formula, space group, case, functional, remark, result
orthorhombic C6F12Cl4Cd2P4, Fddd, -, ML-r2SCAN+rVV10, -, energy offset between the first and second valence bands 0.001 eV
tetragonal Sr2Ag4ZrSb3, P-4m2, -, ML-r2SCAN+rVV10, -, resistivity–mean free path product (ρλ) 46.2 ×10⁻¹⁶ Ω m²
monoclinic strontium thiocyanate (Sr(SCN)2), C2/c, "interstitial H, at the allowed chemical potentials that minimize its formation energy", ML-r2SCAN with HSE06 band edges, further charges may be stable, "E_f(q = 0, E_F = E_VBM) 2.23 eV"
orthorhombic Te2ZnAsP, Cmc2_1, -, ML-r2SCAN+rVV10 shifted to the HSE06 gap, -, n at 589 nm 4.18